Compound & Functional & Remark & Valence band offset of the film with respect to the substrate [eV] \\
\hline
P$\bar{3}$m1 Tm$_{2}$O$_{2}$S (0001)/P6$_{3}$mc AlSb (0001)A junction, lattice match 3 & ML-r²SCAN+rVV10 with HSE06 band edges & 4f levels left out & -2.86 \\
Pm-3m BaSnO3(100) on P63/mmc MoTe2(0001) & ML-r²SCAN+rVV10 with HSE06 band edges & - & -1.29 \\
R$\bar{3}$c AlF$_{3}$ (01$\bar{1}$2)/I4/mcm RbN$_{3}$ (001) junction & ML-r²SCAN+rVV10 with HSE06 band edges & - & -4.98 \\
Fm$\bar{3}$m MgO (100)/P2$_{1}$2$_{1}$2$_{1}$ BeO$_{2}$H$_{2}$ (001) junction & ML-r²SCAN+rVV10 with HSE06 band edges & - & 1.78 \\
Fm$\bar{3}$m PbTe (110)/F$\bar{4}$3m GaAs (100) junction, lattice match 2 & ML-r²SCAN+rVV10 with HSE06 band edges & - & -0.20 \\
P-62m NaO(10-10) on I-42m Cu2HgGeS4(001) & ML-r²SCAN+rVV10 with HSE06 band edges & - & -0.82 \\
Pnma YScO$_{3}$ (001)/R$\bar{3}$m Al$_{4}$C$_{3}$ (0001) junction & ML-r²SCAN+rVV10 with HSE06 band edges & - & -2.47 \\
Fd$\bar{3}$m Mg$_{2}$GeO$_{4}$ (110)/P2$_{1}$/c As$_{2}$Se$_{3}$ (010) junction & ML-r²SCAN+rVV10 with HSE06 band edges & - & -2.70 \\
R$\bar{3}$c InBO$_{3}$ (10$\bar{1}$1)/P4$_{2}$/ncm AuBr (001) junction & ML-r²SCAN+rVV10 with HSE06 band edges & - & -1.90 \\
I4/mmm Na$_{2}$HgO$_{2}$ (001)/P$\bar{3}$m1 Mg$_{3}$Sb$_{2}$ (10$\bar{1}$1) junction & ML-r²SCAN+rVV10 with HSE06 band edges & - & -2.35 \\
P4$_{1}$2$_{1}$2 SiO$_{2}$ (100)/Pnma YF$_{3}$ (010) junction & ML-r²SCAN+rVV10 with HSE06 band edges & - & 1.87 \\
P$\bar{3}$m1 Mg$_{3}$Sb$_{2}$ (0001)/I4/mmm OsAl$_{2}$ (001) junction & ML-r²SCAN+rVV10 with HSE06 band edges & - & 0.15 \\
Pbca ZnSb (100)/I$\bar{4}$ Cu$_{2}$ZnSnS$_{4}$ (100) junction & ML-r²SCAN+rVV10 with HSE06 band edges & - & 0.73 \\
R-3c LaAlO3(01-12) on P42/nmc ZrO2(001) & ML-r²SCAN+rVV10 with HSE06 band edges & - & 1.74 \\
I$\bar{4}$3d Sc$_{4}$C$_{3}$ (100)/P4$_{2}$/n Ag$_{4}$SiO$_{4}$ (111) junction & ML-r²SCAN+rVV10 with HSE06 band edges & - & 1.64 \\
P4/nmm LaOF (100)/P6$_{3}$/mmc InGaO$_{3}$ (11$\bar{2}$0) junction & ML-r²SCAN+rVV10 with HSE06 band edges & - & -0.02 \\